Estimated by a model fitted to DFT

When a Coᵢ-Sb_Ge pair in alpha-Ge is calculated with estimated HSE06 (remark: shallow levels aren't counted), the (2+/0) charge transition level above the VBM is 0.65 eV.
We ran ML-HSE06 on a Mnᵢ-Cuᵢ pair in 4H-SiC (remark: shallow levels aren't counted) and found that its (3+/2+) charge transition level above the VBM is 0.42 eV.